Approximate values from a learned model (not calculations).

ML-r2SCAN+rVV10 run on amorphous Sr49Al28Ge23 oxide (remark: a learned potential made the glass) finished: ρ = 4.1 g/cm³
ML-r2SCAN+rVV10 run on non-crystalline W17.2Bi12.5O70.3 (remark: a learned potential made the glass) finished: ρ = 7.0 g/cm³
ML-DFT-r2SCAN run on a-Fe3Y (remark: a learned potential made the glass) finished: ρ = 6.3 g/cm³
ML-r2SCAN+rVV10 run on amorphous Sn21Sb6Se23Te50 (remark: a learned potential made the glass) finished: ρ = 5.7 g/cm³
ML-r2SCAN+rVV10 run on non-crystalline ITZO (Zn:Sn:In = 71:21:8) (remark: a learned potential made the glass) finished: ρ = 6.0 g/cm³
ML-DFT-r2SCAN run on non-crystalline iron-boron-phosphorus (51 at.% Fe, 35 at.% B and 14 at.% P) (remark: a learned potential made the glass) finished: ρ = 6.3 g/cm³
ML-r2SCAN+rVV10 run on non-crystalline La19.6B12.4Al8O60 (remark: a learned potential made the glass) finished: ρ = 4.9 g/cm³
ML-r2SCAN+rVV10 run on amorphous Al50Zr33Hf17 oxide (remark: a learned potential made the glass) finished: ρ = 5.3 g/cm³
ML-r2SCAN+rVV10 run on amorphous Hf97Al3 oxynitride with 41% N (remark: a learned potential made the glass) finished: ρ = 9.9 g/cm³
ML-DFT-r2SCAN run on amorphous iron-nickel-niobium-cobalt (53 at.% Fe, 17 at.% Ni, 17 at.% Nb and 13 at.% Co) (remark: a learned potential made the glass) finished: ρ = 8.3 g/cm³
ML-r2SCAN+rVV10 run on amorphous Si88Mg12 oxynitride with 40% N (remark: a learned potential made the glass) finished: ρ = 2.7 g/cm³
ML-r2SCAN+rVV10 run on non-crystalline Hf17.3Ti13Si3O66.7 (remark: a learned potential made the glass) finished: ρ = 6.8 g/cm³
ML-DFT-r2SCAN run on amorphous iron-boron (61 at.% Fe and 39 at.% B) (remark: a learned potential made the glass) finished: ρ = 7.0 g/cm³
ML-DFT-r2SCAN run on amorphous Co59P33Zr8 (remark: a learned potential made the glass) finished: ρ = 7.3 g/cm³
ML-r2SCAN+rVV10 run on non-crystalline Zn25.2Ga15Hf4O55.8 (remark: a learned potential made the glass) finished: ρ = 5.9 g/cm³
ML-r2SCAN+rVV10 run on non-crystalline Zr18.8Hf13.7Zn4.4O50.5N12.6 (remark: a learned potential made the glass) finished: ρ = 7.2 g/cm³
ML-r2SCAN+rVV10 run on amorphous Zr76Si24 oxynitride with 70% N (remark: a learned potential made the glass) finished: ρ = 5.1 g/cm³
ML-r2SCAN+rVV10 run on non-crystalline Al21B14Ba6.2O58.8 (remark: a learned potential made the glass) finished: ρ = 3.2 g/cm³
ML-r2SCAN+rVV10 run on non-crystalline Si22.7Al10.8W3.7O42.7N20.1 (remark: a learned potential made the glass) finished: ρ = 3.4 g/cm³
ML-r2SCAN+rVV10 run on amorphous Hf46Mo31Zr23 oxide (remark: a learned potential made the glass) finished: ρ = 7.0 g/cm³
ML-r2SCAN+rVV10 run on non-crystalline Si17.9Nb7.8Ba5.1Hf3O66.3 (remark: a learned potential made the glass) finished: ρ = 3.9 g/cm³
ML-r2SCAN+rVV10 run on non-crystalline silver-germanium-tellurium-selenium (30 at.% Ag, 10 at.% Ge, 14 at.% Te and 46 at.% Se) (remark: a learned potential made the glass) finished: ρ = 6.2 g/cm³
ML-r2SCAN+rVV10 run on non-crystalline Al26.4Hf7.4Nb3.3O62.8 (remark: a learned potential made the glass) finished: ρ = 5.0 g/cm³
ML-r2SCAN+rVV10 run on non-crystalline Si32.5Y4.4O46.1N17 (remark: a learned potential made the glass) finished: ρ = 2.9 g/cm³
ML-r2SCAN+rVV10 run on amorphous In21Se47Si32 (remark: a learned potential made the glass) finished: ρ = 4.3 g/cm³
ML-DFT-r2SCAN run on amorphous P69B19La12 (remark: a learned potential made the glass) finished: ρ = 4.0 g/cm³
ML-r2SCAN+rVV10 run on amorphous Zr58Ge28Ti14 oxide (remark: a learned potential made the glass) finished: ρ = 4.9 g/cm³
ML-r2SCAN+rVV10 run on amorphous S17Te83 (remark: a learned potential made the glass) finished: ρ = 5.3 g/cm³
ML-r2SCAN+rVV10 run on amorphous As10Se73Ti17 (remark: a learned potential made the glass) finished: ρ = 4.3 g/cm³
ML-r2SCAN+rVV10 run on amorphous Zr36Hf32Ta32 oxide (remark: a learned potential made the glass) finished: ρ = 7.6 g/cm³
ML-DFT-r2SCAN run on amorphous tungsten-zinc-zirconium-boron (33 at.% W, 33 at.% Zn, 18 at.% Zr and 16 at.% B) (remark: a learned potential made the glass) finished: ρ = 11.0 g/cm³
ML-r2SCAN+rVV10 run on amorphous Ge37S17Te23Se23 (remark: a learned potential made the glass) finished: ρ = 4.4 g/cm³